Estimated by a model fitted to DFT

Q: What does ML-predicted r2SCAN give for Bi_i(+1) in InP (space group F-43m) (zinc-blende)?
A: The activation energy for migration is 0.98 eV.

Task: estimate the ML-estimated HSE06 result for As(Si) diffusing via V(Si) carrying total charge -2 in Si (space group Fd-3m) (diamond-cubic).
Answer: diffusion barrier 1.23 eV